Machine-learning estimates, not calculations

Task: estimate the ML-predicted r2SCAN+rVV10 result for the cubic FeRh (100)/η′-Cu6Sn5 (001) interface.
Answer: ideal work of separation (W_sep) 3.16 J/m2

Q: What does ML-predicted r2SCAN+rVV10 give for the hexagonal MgB2 (10-11)/hexagonal Pd2Si (11-21) interface?
A: The ideal work of separation (W_sep) is 2.41 J/m2.

Q: What does ML-predicted r2SCAN+rVV10 give for the orthorhombic YF3 (101)/rhombohedral RbTmS2 (0001) interface?
A: The ideal work of separation (W_sep) is 0.37 J/m2.

Task: estimate the ML-predicted r2SCAN+rVV10 result for the hexagonal WC (10-10)/tetragonal Mn3Ga (001) interface.
Answer: ideal work of separation (W_sep) 4.4 J/m2